Predictions of a model fitted to DFT (not first-principles results).

Calculations on P-3m1 CaZn<sub>2</sub>As<sub>2</sub>(0001) grown on I-42d CuInSe<sub>2</sub>(110) with ML-r²SCAN+rVV10 with HSE06 band edges yield a valence offset (film less substrate) of 0.5 eV.
Calculations on Pna2<sub>1</sub> BiInO<sub>3</sub>(010) grown on P4/nmm LaCuOSe(102) with ML-r²SCAN+rVV10 with HSE06 band edges yield a valence offset (film less substrate) of -1.9 eV.
With ML-r²SCAN+rVV10 with HSE06 band edges, we obtain for I4/m Ga2Te5(121) on P-31m CdAs2O6(10-11) a valence offset (film less substrate) of 3.2 eV.
With ML-r²SCAN+rVV10 with HSE06 band edges, we obtain for Fm-3m KCl(100) grown on P3<sub>2</sub>21 SiO<sub>2</sub>(10-10) a valence offset (film less substrate) of 1.0 eV.